# Estimates from a network trained on simulations for possibly hypothetical materials (not simulated directly)

ML-r²SCAN predicts that Cu8PN3F4 in P-1 has an effective mass of electrons along the crystallographic c axis of 1.25 m0.

ML-r²SCAN+rVV10 gives Sr5Bi3F in R3m an effective mass of electrons along the crystallographic c axis of 0.106 m0.

ML-r²SCAN gives SmGaO3 in P1 an effective mass of electrons along the crystallographic c axis of 0.41 m0.

ML-r²SCAN predicts that Ba3Lu4Sc2Se12 in P21212 has an effective mass of electrons along the crystallographic c axis of 0.73 m0.

ML-r²SCAN+U predicts that MnZrO3 in Pmma has an effective mass of electrons along the crystallographic c axis of 1.10 m0.

ML-r²SCAN+U+rVV10 predicts that CsYZnBr6 in P312 has an effective mass of electrons along the crystallographic c axis of 1.08 m0.

ML-r²SCAN predicts that NaLuCr2O8 in I-4m2 has an effective mass of electrons along the crystallographic c axis of 1.14 m0.

ML-r²SCAN+rVV10 gives Rb2BrF in P4/nmm an effective mass of electrons along the crystallographic c axis of 0.43 m0.

ML-r²SCAN predicts that KBi(SO4)2 in P21/c has an effective mass of electrons along the crystallographic c axis of 2.45 m0.

ML-r²SCAN+rVV10 gives C36H30As2N2O4Pd in P-1 an effective mass of electrons along the crystallographic c axis of 5.7 m0.

ML-r²SCAN+U gives CoV6Sb3O24 in R3 an effective mass of electrons along the crystallographic c axis of 11.1 m0.

ML-r²SCAN predicts that LiSr3Y(PO4)3F in P-3 has an effective mass of electrons along the crystallographic c axis of 0.57 m0.

ML-r²SCAN+U predicts that MgMn2Ta2O8 in Amm2 has an effective mass of electrons along the crystallographic c axis of 2.50 m0.

ML-r²SCAN gives BaAgScS3 in Cmcm an effective mass of electrons along the crystallographic c axis of 1.69 m0.

ML-r²SCAN+rVV10 predicts that C15H6MnN7S in Pmn21 has an effective mass of electrons along the crystallographic c axis of 5.9 m0.

ML-r²SCAN+U predicts that MgTl4CoCuNiF12 in P1 has an effective mass of electrons along the crystallographic c axis of 8.3 m0.

ML-r²SCAN gives CaCrIrO6 in P-31c an effective mass of electrons along the crystallographic c axis of 9.3 m0.

ML-r²SCAN+U predicts that Mg4Fe3Rh2S2O17 in P-1 has an effective mass of electrons along the crystallographic c axis of 4.9 m0.

ML-r²SCAN gives Sr2ZnTeS5 in Cmc21 an effective mass of electrons along the crystallographic c axis of 0.53 m0.

ML-r²SCAN+rVV10 predicts that barium tetrachloroaluminate in P2/c has an effective mass of electrons along the crystallographic c axis of 0.50 m0.

ML-r²SCAN gives Sr6CaBPO11 in P63/mmc an effective mass of electrons along the crystallographic c axis of 0.57 m0.

ML-r²SCAN gives Mg2H3Cl in P-3m1 an effective mass of electrons along the crystallographic c axis of 0.62 m0.

ML-r²SCAN+U predicts that TlPuCl6 in R-3 has an effective mass of electrons along the crystallographic c axis of 12.5 m0.

ML-r²SCAN gives LuAl(BO3)2 in P3 an effective mass of electrons along the crystallographic c axis of 1.29 m0.